ML-r2SCAN+rVV10 gives Hf₆₈Ni₂₃N₉ glass (2.627 g/cm3) (remark: a learned potential made the glass) a formation energy of -0.31 eV/atom.
ML-r2SCAN+rVV10 gives monoclinic Tl₄SiCS₆ [P2₁/m, #11] a shear modulus of 8.0 GPa.
an ML model of a dielectric-dependent hybrid with spin–orbit coupling predicts that KNbO3/AgNbO3 on LSAT(001) (remark: this method failed a lab check) has a hole barrier from the first layer into the second of -1.02 eV.
ML-r2SCAN+rVV10 with HSE06 band edges predicts that the AlP(100) [F4̄3m]/Nb₂O₅(100) [C2/c] interface has a valence offset (film less substrate) of 2.81 eV.
ML-r²SCAN predicts that tetragonal Ni₅Sn₂Te₇ (nickel tin telluride) [P4₂, #77] has a shear modulus of 34.3 GPa.
ML-r²SCAN predicts that the (010) facet of monoclinic Ag₂GaAlTe₄ (silver gallium aluminum telluride) [Pc, #7] has an ionization potential of 5.36 eV.
ML-r²SCAN predicts that monoclinic BaBiO(BO₃) [C2/m, #12] has an estimated band gap of 3.66 eV.
ML-HSE06 predicts that cubic antiperovskite Na₃OI has an estimated band gap of 3.47 eV.
ML-HSE06 gives a nitrogen atom occupying an oxygen lattice site (NO) in monoclinic ZnAlSiO₄F [C2/c, #15] (remark: further charges may be stable) a transition level above valence band (0/-1) of 2.58 eV.
ML-r2SCAN+rVV10 with HSE06 band edges gives the SrTiN₂(001) [P4/nmm]/BaTe₃(001) [P4̄2₁m] interface a valence offset (film less substrate) of 0.86 eV.
ML-r²SCAN gives the (11-20) surface of BaZnCdF6 [P-31m] an ionization potential of 7.74 eV.
ML-r²SCAN predicts that largely disordered Ba₃Al on Al₂O₃ (remark: a learned potential made the glass; this method failed a lab check) has an effective work function of 3.13 eV.